AuInTe2 in C2/c, B on In's site by ML-HSE06 (remark: further charges may be stable) => transition level above valence band (0/-1) 1.44 eV
silicon oxide phosphate (Si5O(PO4)6) in R-3, rhombohedral, aluminum-on-silicon substitution by ML-r2SCAN with HSE06 band edges (remark: further charges may be stable) => transition level above valence band (0/-1) 1.73 eV
aluminum trifluoride (AlF3) in R-3c, rhombohedral, copper interstitial defect by ML-HSE06 (remark: further charges may be stable) => transition level above valence band (0/-1) 8.95 eV
NaAsSe2 in Pc, Al on As's site by ML-HSE06 (remark: further charges may be stable) => transition level above valence band (0/-1) 1.54 eV
ordered Cd0.5Zn0.5Te in I-42d, tetragonal, tellurium on the cadmium site by ML-r2SCAN+rVV10 with HSE06 band edges (remark: further charges may be stable) => transition level above valence band (0/-1) 1.42 eV
CaGa4S7 in Pmn2_1, orthorhombic, gallium on the calcium site by ML-r2SCAN with HSE06 band edges (remark: further charges may be stable) => transition level above valence band (0/-1) 1.85 eV
AuSi7O16 in C2, monoclinic, nitrogen-on-oxygen substitution by ML-r2SCAN with HSE06 band edges (remark: further charges may be stable) => transition level above valence band (0/-1) 2.00 eV
ordered GeTe0.8S0.2 in Imm2, orthorhombic, sulfur-site vacancy by ML-r2SCAN+rVV10 with HSE06 band edges (remark: further charges may be stable) => transition level above valence band (0/-1) 0.00 eV
GaP in P63mc, P on Ga's site by ML-r2SCAN with HSE06 band edges (remark: further charges may be stable) => transition level above valence band (0/-1) 1.85 eV
HoTaO4 in C2/c, V on Ta's site by ML-r2SCAN with HSE06 band edges (remark: further charges may be stable; 4f levels left out) => transition level above valence band (0/-1) 3.24 eV
cubic KY3F10, magnesium-on-yttrium substitution by ML-HSE06 (remark: further charges may be stable) => transition level above valence band (0/-1) 1.71 eV
Mg3InN3 in Pnma, N on Mg's site by ML-HSE06 (remark: further charges may be stable) => transition level above valence band (0/-1) 1.59 eV